Machine-learning estimates, not calculations

crystal & space group & system & functional & result \\
\hline
HfZrO4 & Pc & complex of As substituting for O and Na on the Hf site, an ordered alloy & surrogate HSE06 & pair binding energy (As_O(+3) + Na_Hf(-3) → As_O–Na_Hf(0)) 2.76 eV \\
α-quartz SiO2 & - & Sn on Si's site next to Sr on Si's site & ML-estimated HSE06 & binding energy, neutral complex from neutral partners 0.81 eV \\
wurtzite AlN & P63mc & one Sn atom in place of a host Al atom immediately neighbouring Y at a site normally held by Al & ML-predicted HSE06 & binding energy (attraction positive) for Sn_Al(-1) + Y_Al(0) → Sn_Al–Y_Al(-1) 0.29 eV \\
zircon (ZrSiO4) & - & K on Si's site next to N on O's site & ML-predicted HSE06 & binding energy for K_Si(-1) + N_O(0) → K_Si–N_O(-1) 1.97 eV \\
β-Ga2O3 & - & complex of one Si atom in place of a host O atom and the Re-on-Ga substitution at nearest-neighbour separation & ML-HSE06 & energy released by the reaction Re_Ga(+1) + Si_O(0) → Re_Ga–Si_O(+1) 1.24 eV \\
polar orthorhombic HfO2 & - & nearest-neighbor pair of W replacing a Hf atom and S substituting for O & ML-HSE06 & fixed-charge binding energy (q = -6) 1.1 eV \\
alpha-GaN & - & Lu on Ga's site next to interstitial Ga & ML-predicted HSE06 & binding energy of the complex formed via Lu_Ga(0) + Ga_i(+3) → Lu_Ga–Ga_i(+3) 1.01 eV \\
CuAu-type InGaAs2 & - & substitutional Ge on the Ga sublattice next to Te on the As site, an ordered alloy & surrogate HSE06 & Fermi-level-dependent binding energy at the conduction band's bottom -0.47 eV \\
zinc-blende InP & - & titanium replacing an indium atom paired with a vacancy on the phosphorus site & ML-HSE06 & energy released by the reaction Ti_In(0) + v_P(-1) → Ti_In–v_P(-1) 0.46 eV \\
cuprite (Cu2O) & - & Mn_Cu substitutional defect next to the C interstitial & ML-estimated HSE06 & charge-neutral pair binding energy 2.03 eV \\
Ge-I & - & Zr_Ge-Cu_i complex & surrogate HSE06 & binding energy (positive if they attract) (between neutral defects) 0.2 eV \\
3C-SiC & F-43m & Cd on the Si sublattice and Ge at a site normally held by Si on neighbouring sites & surrogate HSE06 & complex binding energy, Cd_Si(-1) + Ge_Si(0) → Cd_Si–Ge_Si(-1) -0.06 eV \\
bixbyite In2O3 & - & Mg on In's site next to P on In's site & ML-predicted HSE06 & binding energy for E_F pinned at the host's own trapped hole's level 0.5 eV \\
Si-I & - & Pt_Si-N_i pair & ML-estimated HSE06 & binding energy with pair and constituents neutral 1.47 eV \\
zinc-blende SiGe & F-43m & B on the Si site paired with P on the Si site, an ordered alloy & ML-estimated HSE06 & binding energy at E_F = the conduction band's bottom 0.28 eV \\
B4 ZnO & - & As occupying one O site with one Zn atom in an interstitial position as its nearest neighbour & ML-predicted HSE06 & binding energy (positive if they attract) (As_O(-1) + Zn_i(+2) → As_O–Zn_i(+1)) 1.73 eV \\
zinc-blende GaSb & - & B_Ga-Fe_Ga complex & estimated HSE06 & pair binding energy at total charge -1 0.01 eV \\
zinc-blende ZnTe & - & Sc at a site normally held by Zn and S substituting for Te side by side & ML-HSE06 & binding energy (Fermi level at the valence band's top) 0.26 eV \\
crystalline InGaZnO4, with Ga and Zn ordered in rows & - & Sc at a site normally held by Ga next to an interstitial Zn atom & ML-estimated HSE06 & binding energy of the +2 complex 0.31 eV \\
hafnon, HfSiO4 & - & Ag_Si substitution next to Ge substituting for Hf & surrogate HSE06 & pair binding energy at total charge -5 -1.39 eV \\
cubic BN & - & C at an interstitial site next to one Ag atom in place of a host B atom & ML-predicted HSE06 & binding energy of the complex formed via Ag_B(-1) + C_i(+1) → Ag_B–C_i(0) 2.93 eV \\
cubic BAs & F-43m & nitrogen in place of one arsenic atom paired with nitrogen at an arsenic site & estimated HSE06 & pair binding energy at total charge -1 0.26 eV \\
zinc-blende GaAs & - & Mg_Ga-Mn_i pair & surrogate HSE06 & binding energy (positive if they attract) (Mg_Ga(-1) + Mn_i(0) → Mg_Ga–Mn_i(-1)) 0.21 eV \\
tetragonal rutile SnO2 & - & 1NN complex of Ca on the Sn sublattice with Cd substituting for Sn & ML-HSE06 & energy gain upon Ca_Sn(-2) + Cd_Sn(-2) → Ca_Sn–Cd_Sn(-4) -1.61 eV \\
zinc-blende AlAs & - & Mn on the Al sublattice and substitutional La on the Al site on neighbouring sites & surrogate HSE06 & neutral binding energy 0.19 eV \\
rutile TiO2 & P42/mnm & Sn_Ti-N_i complex & estimated HSE06 & binding energy (positive if they attract) (Sn_Ti(0) + N_i(0) → Sn_Ti–N_i(0)) -0.09 eV \\
bulk 2H-WSe2 & - & single C atom replacing W next to the H interstitial & ML-predicted HSE06 & binding energy when E_F lies at the conduction band's bottom 1.86 eV \\
monoclinic ZrO2 & - & 1NN complex of interstitial Fe with the V_O defect & estimated HSE06 & binding energy for v_O(+1) + Fe_i(0) → v_O–Fe_i(+1) 0.92 eV \\
β-Si3N4 & - & Lu replacing a Si atom next to a Sc atom occupying a Si site & surrogate HSE06 & binding energy (positive if they attract) (Lu_Si(0) + Sc_Si(-1) → Lu_Si–Sc_Si(-1)) 0.16 eV \\
wurtzite BeO & - & single As atom replacing O next to a single P atom replacing Be & ML-HSE06 & fixed-charge binding energy (q = +5) -2.1 eV \\
bixbyite Y2O3 & - & 1NN complex of the O monovacancy with the W-on-Y substitution & surrogate HSE06 & charge-conserving binding energy for W_Y(+1) + v_O(0) → W_Y–v_O(+1) 0.84 eV \\
Si2N2O & Cmc21 & substitutional Ca on the Si sublattice paired with Y substituting for Si & ML-estimated HSE06 & binding energy of the pair in charge state +2 0.99 eV \\